These calculated values have been blurred a little, so none is exact

Q: What does approximate r²SCAN give for Ti_i migration in zinc-blende BAs (F-43m, #216) (net charge 0, unpaired electrons: 2)?
A: The energy barrier for three-dimensional migration is 2.69 eV.